ML estimates for materials that may not exist:

ML-r²SCAN with HSE06 band edges gives the point defect H_i in yttrium orthovanadate in Cmcm (at the chemical potential limit most favorable to the defect) (remark: further charges may be stable) a formation energy with Fermi level in mid gap of -0.02 eV.
an ML model of the study of a defect (r²SCAN+rVV10, against HSE06's band edges) gives the point defect H_i in CdSb2 in I4122 (remark: further charges may be stable) a defect's formation energy in mid-gap, under the growth that favours it of 1.13 eV.
an ML model of the study of a defect (r²SCAN+rVV10, against HSE06's band edges) predicts that the point defect H_i in Cu2MgGeSe4 in I-42m (remark: further charges may be stable) has a defect's formation energy in mid-gap, under the growth that favours it of 1.73 eV.
ML-r²SCAN+rVV10 with HSE06 band edges gives the point defect Te_Cd in SnCdTe2 in Pmc21 (at the chemical potential limit most favorable to the defect) (remark: further charges may be stable) a formation energy with Fermi level in mid gap of 1.23 eV.
ML-r²SCAN+rVV10 with HSE06 band edges predicts that the point defect La_U in Ca3La2UP6 in C2/m (at the chemical potential limit most favorable to the defect) (remark: further charges may be stable) has a formation energy with Fermi level in mid gap of 1.36 eV.
an ML model of the study of a defect (r²SCAN, against HSE06's band edges) predicts that the point defect Er_Ga in ordered Ga0.2Al0.8Sb in Imm2 (remark: further charges may be stable) has a defect's formation energy in mid-gap, under the growth that favours it of 2.01 eV.
ML-r²SCAN with HSE06 band edges predicts that Zn on Al's site in Al2GeS in I-42d (in the growth that favours it most) (remark: further charges may be stable) has a formation energy with Fermi level in mid gap of 0.88 eV.
an ML model of the study of a defect (r²SCAN+rVV10, against HSE06's band edges) predicts that the point defect C_As in uzonite (tetraarsenic pentasulfide) (remark: further charges may be stable) has a defect's formation energy in mid-gap, under the growth that favours it of 2.25 eV.
ML-r²SCAN with HSE06 band edges predicts that interstitial H in BaLa2In2O7 in P42/mnm (in the growth that favours it most) (remark: further charges may be stable) has a formation energy with Fermi level in mid gap of 0.64 eV.
ML-r²SCAN with HSE06 band edges predicts that N on Si's site in SiC in F-43m (in the growth that favours it most) (remark: further charges may be stable) has a formation energy with Fermi level in mid gap of 6.18 eV.
ML-r²SCAN+rVV10 with HSE06 band edges gives Cl on Te's site in MgCdTe2 in R3m (in the growth that favours it most) (remark: further charges may be stable) a formation energy with Fermi level in mid gap of 0.74 eV.
an ML model of the study of a defect (r²SCAN, against HSE06's band edges) predicts that the point defect Hg_Al in ordered In0.25Al0.75N in Cm (remark: further charges may be stable) has a defect's formation energy in mid-gap, under the growth that favours it of 3.65 eV.